compound, symmetry, system, theory, remark, result
Cl6 Cu1 K1 Sb1, "P1, #1", -, ML-r2SCAN+rVV10, -, predicted E_g 1.0 eV
Ga(010) on Sc2O3(110) (bixbyite structure), -, -, ML-r2SCAN+rVV10, this method failed a lab check, work of separation 0.9 J/m^2
Fe1 Ge1 Zn1, "Pnma, #62", -, "ML-r2SCAN, from the Fermi surface", -, mean plasma frequency 2.4 eV
ZnO (0001) contacted by Sr5Si3, -, -, ML-r²SCAN, -, interface energy per unit area -2.0 J/m^2
Cu2InGaS4, I-42m, Cr on Ga's site, ML-HSE06, further charges may be stable, ε(+/0) − E_v 0.2 eV
C4 Hf1 Ta5, "P-43m, #215", -, ML-r²SCAN, -, bare plasma frequency ω_pl 2.9 eV
Mn1 O8 Zn7, "Cm, #8", Sb(Mn) defect, ML-r2SCAN with HSE06 band edges, further charges may be stable, ε(+/0) − E_v 2.0 eV
ZrSiTe contact to 1L-SnO, -, -, ML-r2SCAN+rVV10, -, work of adhesion W_adh for rigid separation 0.4 J/m^2
CdOsF6, R-3, -, ML-r²SCAN, -, hole eff. mass 12 m₀
amorphous Si39Nb31Lu30 oxide, -, -, ML-r2SCAN+rVV10, a learned potential made the glass, density 4.9 g/cc
Al1 Bi1 Cd1 Te1, "R3m, #160", -, ML-r²SCAN, -, m_e* 0.05 m₀
Cd3 Hg3 Se6 Sn2, "Pm-3n, #223", -, ML-r2SCAN+rVV10, -, B_0 37 GPa
O6 Pb3 Pt1, "R-3, #148", -, ML-r²SCAN, without LO-TO splitting, ω_max(Γ) 603 cm^-1
Gd7 La1 O8 Sn7 Ta1, "Pmm2, #25", -, ML-r2SCAN+rVV10, -, shear modulus of elasticity 42 GPa
Ag13 Fe3, "Amm2, #38", -, ML-r²SCAN, -, predicted E_g 0.0 eV
amorphous S8Te92, -, -, ML-r2SCAN+rVV10, a learned potential made the glass, energy of formation ΔE_f 0.1 eV per atom